Machine-learning estimates, not calculations

Formula	Space group	System	Method	Remark	Result
β-Si3N4	P63/m	Be-on-Si substitution and one Hf atom in place of a host Si atom on neighbouring sites	ML-estimated HSE06	-	binding energy (attraction positive) for Be_Si(-2) + Hf_Si(0) → Be_Si–Hf_Si(-2) 0.36 eV
wurtzite GaN	P63mc	hydrogen interstitial paired with interstitial potassium	estimated HSE06	shallow levels aren't counted	(+2/0) level measured from the valence band maximum 2.3 eV
HfZrO4	Pc	one F atom in an interstitial position immediately neighbouring P substituting for Zr, an ordered alloy	ML-HSE06	shallow levels aren't counted	thermodynamic charge transition level (+2/+1) from the valence band 0.64 eV
alpha-Al2O3	R-3c	Cd replacing an Al atom paired with Si at an O site	ML-HSE06	shallow levels aren't counted	E(-2/-3) − E_VBM 5.49 eV